A fitted model's guesses for known or invented materials (not simulated directly).

ML-r2SCAN run on S6P (P1), at 300 K finished: κ_lat (c axis) = 0.6 W/m-K
ML-r2SCAN run on Ca2PN3 (Cmce), at 300 K finished: κ_lat (c axis) = 8 W/m-K
ML-r2SCAN run on ThLuLaS5 (Cmm2), at 300 K finished: κ_lat (c axis) = 2.4 W/m-K
ML-r²SCAN+U run on FeSrF4 (Cmmm), at 300 K finished: κ_lat (c axis) = 3.5 W/m-K
ML-r²SCAN+rVV10 run on ScKCs2As2 (C2/c), at 300 K finished: κ_lat (c axis) = 0.9 W/m-K
ML-r2SCAN run on LaSiBO5 (P31), at 300 K finished: κ_lat (c axis) = 6 W/m-K
ML-r²SCAN+rVV10 run on HfNF (Pmmn), at 300 K finished: κ_lat (c axis) = 2.5 W/m-K
ML-r2SCAN run on SnSiON2 (P21), at 300 K finished: κ_lat (c axis) = 20 W/m-K
ML-r2SCAN run on Cr3KS5 (C2/m), at 300 K finished: κ_lat (c axis) = 4 W/m-K
ML-r²SCAN+U run on SrCoS2O8 (P-1), at 300 K finished: κ_lat (c axis) = 1.1 W/m-K
ML-r2SCAN run on InAsS3 (R3m), at 300 K finished: κ_lat (c axis) = 0.9 W/m-K
ML-r²SCAN+U run on Ga3OCl5 (C2/m), at 300 K finished: κ_lat (c axis) = 0.7 W/m-K
ML-r2SCAN run on CuMg2PtSe4 (I-42m), at 300 K finished: κ_lat (c axis) = 2.3 W/m-K
ML-r²SCAN+rVV10 run on AlZn2NaTe4 (I-4), at 300 K finished: κ_lat (c axis) = 2.3 W/m-K
ML-r2SCAN run on ordered CaGeAs1.5P0.5 (C2), at 300 K finished: κ_lat (c axis) = 1.2 W/m-K
ML-r²SCAN+U run on Cr2WF8 (P-1), at 300 K finished: κ_lat (c axis) = 2.5 W/m-K